Estimated by a model fitted to DFT

When interstitial nitrogen (N_i) diffusion in BeO in P6_3mc (wurtzite, q = +1) is calculated with ML-estimated HSE06 hybrid DFT, the migration barrier is 2.59 eV.
We ran ML-r2SCAN meta-GGA on interstitial tin (Sn_i) diffusion in ZrSiO4 in I4_1/amd (zircon-type, q = 0) and found that its migration barrier is 0.4 eV.
When interstitial palladium (Pd_i) diffusion in HfO2 in Pca2_1 (polar orthorhombic, q = +2) is calculated with surrogate r2SCAN meta-GGA, the migration barrier is 2.18 eV.
We ran ML-predicted HSE06 hybrid DFT on interstitial molybdenum (Mo_i) diffusion in SiC in F-43m (3C, q = +2) and found that its migration barrier is 2.63 eV.
When interstitial palladium (Pd_i) diffusion in Sc2O3 in Ia-3 (bixbyite, q = +3) is calculated with estimated r2SCAN meta-GGA, the migration barrier is 1.8 eV.
When interstitial silicon (Si_i) diffusion in SnO in P4/nmm (tetragonal, q = -2) is calculated with ML-predicted HSE06 hybrid DFT, the migration barrier is 0.91 eV.
We ran ML-estimated r2SCAN meta-GGA on interstitial tungsten (W_i) diffusion in AlAs in F-43m (zinc-blende, q = +4) and found that its migration barrier is 1.79 eV.
We ran ML-predicted r2SCAN meta-GGA on Nb migration by the interstitial mechanism in Al2O3 in R-3c (corundum, charge +2) and found that its migration barrier is 3.02 eV.